These calculated values have been blurred a little, so none is exact.

The approximate HSE06 value of the binding energy E_b for E_F at midgap (positive if bound) for Hf incorporated on the Zr sublattice neighboring Ti incorporated on the Zr sublattice in monoclinic ZrO2 (#14) is about -0.2 eV.
In this work, the binding energy E_b for E_F at the CBM (positive if bound) for Mg incorporated on the Si sublattice neighboring N incorporated on the O sublattice in α-quartz SiO2 (#154) (remark: Mg_Si–N_O(-3) may not be converged; Mg_Si–N_O can rearrange into a lower defect) at the approximate HSE06 level is -2.3 eV.
Going by approximate HSE06, the binding energy E_b for Al_Si⁻ + Ga_Si⁻ + 2 h⁺ -> (Al_Si–Ga_Si)⁰ (positive if bound) for a substitutional Al atom neighboring a substitutional Ga atom in Si should be about 1.0 eV.
Estimated binding energy E_b for E_F at the CBM (positive if bound) for O incorporated on the C sublattice neighboring H in an interstitial position in 3C-SiC (approximate HSE06): 1.45 eV.
Using approximate PBE0, we find that the binding energy E_b for Zn_In⁰ + H_i⁺ -> (Zn_In–H_i)⁺ (positive if bound) for Zn on In's site next to interstitial H in bixbyite In2O3 (Ia-3) is 0.3 eV.
We report the approximate HSE06 binding energy E_b for Fermi level at the host's own trapped hole's level (positive if bound) for P incorporated on the Ge sublattice neighboring P incorporated on the Ge sublattice in α-quartz GeO2 (#152) as about -1.07 eV.
The entry for Al incorporated on the Sc sublattice neighboring Mg incorporated on the Sc sublattice in cubic Sc2O3 (#206) records the approximate HSE06 binding energy E_b for E_F at midgap (positive if bound) as about 0.11 eV.
